a-ZrSiAlOxNy (Zr:Si:Al = 43:38:19, O:N = 52:48)
functional: ML-DFT-r2SCAN
remark: a learned potential made the glass
static dielectric constant: 16.0

amorphous SiO2/HfO2 with an oxide layer of 75% Ca and 25% Nd
functional: ML-DFT-r2SCAN
remark: a learned potential made the glass; this method failed a lab check; the HfO2 is largely crystalline
gate threshold voltage shift: -0.815 V

Y3Sc7Ru (P63/mmc), Sc and Y on each other's sites, charge: 0
functional: ML-DFT-r2SCAN
swap energy ΔE_swap for two nearby atoms: 0.21 eV

Sr₂Nb₂O₇ (010) [Cmc2₁] with a ScAlN₂ (010) [Pmc2₁] [wurtzite (10-10)] overlayer
functional: ML-r2SCAN+rVV10 with HSE06 band edges
valence band discontinuity ΔEv (positive if higher in ScAlN₂): 2.85 eV